# Predictions of a model fitted to DFT for possibly hypothetical materials

crystal; theory; remark; interface separation energy [J/m^2]
Cu(001) on rock salt-type LiF(110); ML-r2SCAN+rVV10; this method failed a lab check; 0.6
Ti(0001) on Ti-ended TiB2(0001) (aluminium diboride structure); ML-r2SCAN+rVV10; this method failed a lab check; 4.7
Mg(0001) on rock salt-type BaO(001); ML-r2SCAN+rVV10; this method failed a lab check; 0.6
Y(0001) on Hf-ended orthorhombic perovskite-type SrHfO3(010); ML-r2SCAN+rVV10; this method failed a lab check; 2.0
Pt(111) on rock salt-type TaC(110); ML-r2SCAN+rVV10; this method failed a lab check; 4.9
Sb(0001) on KBr(001) (rock salt structure); ML-r2SCAN+rVV10; this method failed a lab check; 0.2
Ni(001) on B-ended aluminium diboride-type AlB2(0001); ML-r2SCAN+rVV10; this method failed a lab check; 4.7
La(111) on W2C(111) (ζ-Fe2N structure); ML-r2SCAN+rVV10; this method failed a lab check; 3.2
CuAu(101) on orthorhombic perovskite-type LaScO3(001); ML-r2SCAN+rVV10; this method failed a lab check; 1.1
Sb(0001) on Al-ended 211 MAX-type V2AlC(0001); ML-r2SCAN+rVV10; this method failed a lab check; 0.9
Re(0001) on Zr-ended orthorhombic perovskite-type SrZrO3(010); ML-r2SCAN+rVV10; this method failed a lab check; 1.6
Ce(001) on Ti-ended aluminium diboride-type TiB2(0001); ML-r2SCAN+rVV10; this method failed a lab check; 3.2
Ta(110) on berlinite-type GaPO4(01−12); ML-r2SCAN+rVV10; this method failed a lab check; 2.3
Y(0001) on TiSi2(111) (C49 structure); ML-r2SCAN+rVV10; this method failed a lab check; 3.1
RuAl(110) on tungsten carbide-type MoC(10−10); ML-r2SCAN+rVV10; this method failed a lab check; 4.9
Mg(0001) on α-MoB-type MoB(110); ML-r2SCAN+rVV10; this method failed a lab check; 2.4
Ni(111) on VSi2(0001) (C40 structure); ML-r2SCAN+rVV10; this method failed a lab check; 4.6
Sc(0001) on Ca-ended CaZrO3(010) (orthorhombic perovskite structure); ML-r2SCAN+rVV10; this method failed a lab check; 1.7
CuZn(110) on SrF2(111) (fluorite structure); ML-r2SCAN+rVV10; this method failed a lab check; 0.4
Rh(001) on B-ended aluminium diboride-type HfB2(0001); ML-r2SCAN+rVV10; this method failed a lab check; 5.7
Os(0001) on YSi(111) (CrB structure); ML-r2SCAN+rVV10; this method failed a lab check; 3.6
Pb(111) on A-type sesquioxide-type La2O3(0001); ML-r2SCAN+rVV10; this method failed a lab check; 0.5
Na(110) on zircon-type HfSiO4(100); ML-r2SCAN+rVV10; this method failed a lab check; 0.7
Pt(111) on Sr-ended cubic perovskite-type SrVO3(001); ML-r2SCAN+rVV10; this method failed a lab check; 1.5